None of the values below was calculated or measured; each is a machine-learned estimate of what the named method would yield. Some random noise has been added.

The surrogate r2SCAN+rVV10 prediction for the relaxed separation work (lower of the values for leaving the impurity on the film or on the substrate) of the Cd(0001)/Al-ended Ti2AlN(0001) (211 MAX type) interface after the addition of hydrogen at a dose of 5.6e14 cm^-2 (remark: this method has passed no lab check, and failed one on pairs that react) is about 1.2 J/m².
Property: work of adhesion (energy per area to part the interface into relaxed surfaces, leaving the impurity where the energy is lower); system: Cu3Au(111) bonded to Ni2Si(101) (Co2Si type) with boron at an areal density of 12.7 nm^-2 in between (remark: this method has passed no lab check, and failed one on pairs that react); surrogate r2SCAN+rVV10 value: 2.5 J/m².
Based on surrogate r²SCAN, the impurity-modified work of separation for Pt(001)/KCl(110) (rock salt type) with oxygen at a coverage of 1/2 ML between film and substrate (remark: not checked against measurements) is estimated at 0.2 J/m².
For Al(111) in contact with N-ended Ti3AlN(001) (antiperovskite type) across an interface containing 3.0 oxygen atoms per square nanometre (remark: not checked against measurements), the relaxed separation work (lower of the values for leaving the impurity on the film or on the substrate) at the surrogate r²SCAN level of theory is 1.4 J/m².
Within the surrogate r2SCAN+rVV10 approximation, the work of separation (relaxed separated slabs minus the joined interface, per unit area, with the impurity on its preferred side) for Sn(100) bonded to ZnAl2O4(001) (spinel type) with nitrogen at 2/3 monolayer coverage in between (remark: this method failed a lab check: a work of adhesion's change between two substrates) takes the value 1.1 J/m².
The surrogate r²SCAN data give the relaxed separation work for a film of Bi(0001) on In2O3(110) (bixbyite structure) with carbon at a coverage of 0.38 ML at the interface (remark: not checked against measurements) as 0.23 J/m².
The surrogate r²SCAN value of the impurity-modified work of separation for Cr(110) deposited over 1.0e15 atoms/cm² of sulfur on NbN(110) (rock salt type) (remark: not checked against measurements) is 1.50 J/m².
For ZrSiO4(101) (zircon type) covered first with silicon at a coverage of 0.81 ML and then with Rh(001) (remark: not checked against measurements), the work of separation (relaxed separated slabs minus the joined interface, per unit area, with the impurity on its preferred side) expected from surrogate r²SCAN is 0.7 J/m².
Within surrogate r²SCAN, the relaxed separation energy per unit area for an overlayer of Ru(0001) on SrF2(110) (fluorite type) with carbon impurities at 1.3e15 cm⁻² at the buried interface (remark: not checked against measurements) comes to 0.1 J/m².
Applied to B-ended ZrB2(0001) (aluminium diboride type) covered first with chlorine impurities at 3.3e14 cm⁻² and then with Cu(111) (remark: not checked against measurements), surrogate r²SCAN gives the work of separation (relaxed separated slabs minus the joined interface, per unit area, with the impurity on its preferred side) as about 1.7 J/m².
For the relaxed separation work for the interface between Rh(001) and BaWO4(001) (scheelite type) containing 0.78 ML of boron (remark: this method failed a lab check: a work of adhesion's change between two substrates), the surrogate r2SCAN+rVV10 value is about 1.09 J/m².
Going by surrogate r2SCAN+rVV10, the relaxed adhesion energy (work per area to split the interface, minimized over which surface keeps the impurity) for the Au(001)-on-Pd2Si(11-21) (Fe2P type) interface carrying nitrogen at 11.3 atoms per nm² (remark: this method has passed no lab check, and failed one on pairs that react) should be about 0.3 J/m².
The surrogate r²SCAN value of the interfacial work of separation for In(101) on ZnO(10-10) (wurtzite type) with 11.9 atoms of sulfur per square nanometre trapped beneath the film (remark: not checked against measurements) is 0.57 J/m².
The surrogate r²SCAN data give the impurity-modified work of separation for Ir(111) deposited over chlorine impurities at 9.5e14 cm⁻² on Nb2O5(110) (B-type pentoxide type) (remark: not checked against measurements) as 0.3 J/m².
Surrogate r2SCAN+rVV10 | NiAl(110)/Y-ended YB2(0001) (aluminium diboride type) with nitrogen at 0.56 monolayer coverage between film and substrate (remark: this method has passed no lab check, and failed one on pairs that react) | work of separation (relaxed separated slabs minus the joined interface, per unit area, with the impurity on its preferred side) | 4.2 J/m²
The predicted relaxed work of separation (impurity left on the energetically preferred surface) for the In(101)-on-Nb-ended NbB2(0001) (aluminium diboride type) interface carrying a sheet density of 6.7e14 oxygen atoms per cm² (remark: not checked against measurements), using surrogate r²SCAN, is 0.93 J/m².
For the relaxed work of separation of the Ir(111)/CeO2(111) (fluorite type) interface after the addition of 1.1e15 atoms/cm² of carbon (remark: this method failed a lab check: a work of adhesion's change between two substrates), surrogate r2SCAN+rVV10 yields about 1.7 J/m².
